Estimates, from a fitted model

Table. ML-estimated formation enthalpy [eV/atom].
CdSiF6: -3.1
K3EuI6: -1.6
As2Pd5: -0.41
Cs2PdBr4: -1.4
V11Ti: -0.04
Mn2Ge [I4/mcm]: -0.17
CsYSe2: -2.0
Cl2CsHgO3P: -1.9